Estimated by a model fitted to DFT

alpha-Al2O3 [R-3c], Ge on the Al sublattice as a nearest neighbour of an interstitial Fe atom; ML-estimated HSE06; equilibrium binding energy at the valence band's top -1.42 eV